Surrogate-model predictions

When Zr migration by the interstitial mechanism in GaP (space group F-43m) (zinc-blende, charge +1) is calculated with estimated DFT (r2SCAN), the migration barrier is 1.92 eV.